For comparison, Sn0.94Co0.06O2 has an ML-estimated bandgap of 3.62 electronvolts.
Sample: SbPbNO₂. Known ML-estimated band gap: 1.86 eV.